Estimated by a model fitted to DFT

When a cubic PtSn2 (111)/cubic HfW2 (100) junction is calculated with ML-predicted r2SCAN+rVV10, the ideal work of separation is 3.2 J/m2. We ran ML-predicted r2SCAN+rVV10 on an orthorhombic Sr2Nb2O7 (010)/cubic ZnGa2O4 (100) junction and found that its ideal work of separation is 0.8 J/m2. We ran ML-predicted r2SCAN+rVV10 on a cubic ZrRh3 (111)/rhombohedral AlF3 (0001) junction (remark: this method failed a lab check: work of separation) and found that its ideal work of separation is 1.3 J/m2. When a monoclinic InTaO4 (110)/monoclinic ScTaO4 (110) junction is calculated with ML-predicted r2SCAN+rVV10, the ideal work of separation is 3 J/m2. When a cubic Ge (100)/orthorhombic Sr2Ta2O7 (010) junction is calculated with ML-predicted r2SCAN+rVV10, the ideal work of separation is 0.5 J/m2. We ran ML-predicted r2SCAN+rVV10 on CuZn (110) bonded to YPO4 (100) (remark: this method failed a lab check: a work of adhesion's change between two substrates) and found that its ideal work of separation is 0.6 J/m2. When an orthorhombic HfSi2 (001)/cubic Ho2O3 (110) junction is calculated with ML-predicted r2SCAN+rVV10 (remark: this method failed a lab check: work of separation), the ideal work of separation is 1.7 J/m2. When a fcc Ni (100)/cubic Ir3Ge7 (110) junction is calculated with ML-predicted r2SCAN+rVV10, the ideal work of separation is 3.7 J/m2. When a pyrite-type PdAs2 (110)/hexagonal WSe2 (0001) junction is calculated with ML-predicted r2SCAN+rVV10 (remark: this method failed a lab check: work of separation), the ideal work of separation is 0.3 J/m2. We ran ML-predicted r2SCAN+rVV10 on a cubic Nb3Ge (100)/trigonal Ta2C (0001) junction and found that its ideal work of separation is 4.9 J/m2. We ran ML-predicted r2SCAN+rVV10 on a hexagonal Mg (10-10)/hcp Er (0001) junction and found that its ideal work of separation is 1.9 J/m2. When a hexagonal Re (10-11)/cubic LaPb3 (110) junction is calculated with ML-predicted r2SCAN+rVV10, the ideal work of separation is 2.5 J/m2. We ran ML-predicted r2SCAN+rVV10 on a hcp Er (10-10)/hexagonal MgB2 (10-10) junction and found that its ideal work of separation is 4.3 J/m2. We ran ML-predicted r2SCAN+rVV10 on an α-Mg3Sb2 (10-11)/tetragonal ZnCN2 (100) junction and found that its ideal work of separation is 0.6 J/m2. We ran ML-predicted r2SCAN+rVV10 on Cmc21 Zn2PN3(100) on Ima2 Ca2Al2O5(010) and found that its ideal work of separation is 1.4 J/m2. When a bcc Cr (100)/fcc Pt (100) junction is calculated with ML-predicted r2SCAN+rVV10, the ideal work of separation is 5 J/m2.